# Values estimated by a neural network for real and hypothetical materials (not calculations)

With ML-r²SCAN+U, we obtain for BaCaMn$_{3}$SeO$_{9}$ (#109) an elastic constant (C13) of 73 GPa.
Calculations on the (1 1 0) surface of magnesium scandium sulfide (#74) with ML-r²SCAN+rVV10 yield a filled surface states above valence top of 0.222 eV.
With ML-r²SCAN+rVV10, we obtain for Pd7Te (Fm-3m) a cohesive energy of 4.27 eV/atom.
With ML-r²SCAN, we obtain for Zn$_{3}$Hf$_{2}$Pt (#11) an absorption of a small sphere in water (400 to 700 nm) of 16.2 μm²/μm³.